| compound | space group | system | method | remark | result |
|---|---|---|---|---|---|
| Sr4Tl2Ge2S9 | P63/mmc | - | ML-r²SCAN | - | electronic permittivity 5.17 |
| 1L phosphorene/RuO2(110) interface | - | - | ML-r²SCAN+rVV10 | - | unrelaxed work of separation 2.14 J/m² |
| amorphous Si62K24P14 oxide | - | - | ML-r²SCAN | a learned potential made the glass | static dielectric constant 5.10 |
| wolframite InNbO4 | - | argon interstitial, in the growth that favours it most | ML-r²SCAN with HSE06 band edges | further charges may be stable | formation energy with Fermi level in mid gap 5.50 eV |
| amorphous 89.8TiO2-7Nb2O5-3.2WO3 (mol%) | - | - | ML-r²SCAN+rVV10 | a learned potential made the glass | formation energy -3.19 eV/atom |
| amorphous 83SiO2-17Ta2O5 (mol%) | - | - | ML-r²SCAN with HSE06's shift | a learned potential made the glass; this method failed a lab check | predicted Tauc gap 5.37 eV |
| P63/mmc AlTi4N3(0001)/Fdd2 PdF4(010) stack | - | - | ML-r²SCAN+rVV10 | this method failed a lab check | work of separation 6.96 J/m² |
| crystalline Y gate on a-ZrO2 | - | - | ML-r²SCAN | a learned potential made the glass; this method failed a lab check | effective work function 3.51 eV |